Surrogate-model predictions

[surrogate r2SCAN+rVV10] film of bcc W (111) on YOF (01-12) (remark: this method failed a lab check: work of separation): work of separation = 1.37 J/m2
[surrogate r2SCAN+rVV10] Pm-3m SrMg(110) on Pm-3m LaB6(111): work of separation = 1.36 J/m2
[surrogate r2SCAN+rVV10] Fm-3m PbS(110) on P63/mmc BN(0001): work of separation = 0.37 J/m2
[surrogate r2SCAN+rVV10] film of YIr2 (100) on Mo (110): work of separation = 4.51 J/m2
[surrogate r2SCAN+rVV10] Pt-ended delafossite-structured PtCoO2 (0001) covered by Hf (0001) (remark: this method has passed no lab check, and failed one on pairs that react): work of separation = 7.19 J/m2
[surrogate r2SCAN+rVV10] P-6m2 WN(0001) on R-3c AlF3(10-11) (remark: this method failed a lab check: work of separation): work of separation = 1.39 J/m2
[surrogate r2SCAN+rVV10] film of LaZn5 (11-21) on KPrTe2 (10-14) (remark: this method failed a lab check: work of separation): work of separation = 0.94 J/m2
[surrogate r2SCAN+rVV10] C2/m NbTe2(10-1) on Im-3m W(110): work of separation = 2.03 J/m2
[surrogate r2SCAN+rVV10] Im-3m Ta(110) on P4/mbm V3B2(201): work of separation = 5.54 J/m2
[surrogate r2SCAN+rVV10] film of In (101) on Nb21S8 (100): work of separation = 2.16 J/m2
[surrogate r2SCAN+rVV10] orthorhombic perovskite-structured CaSnO3 (001) covered by Ir (001) (remark: this method failed a lab check: a work of adhesion's change between two substrates): work of separation = 2.24 J/m2
[surrogate r2SCAN+rVV10] P3121 IrGe4(10-11) on I41md TaP(101): work of separation = 2.64 J/m2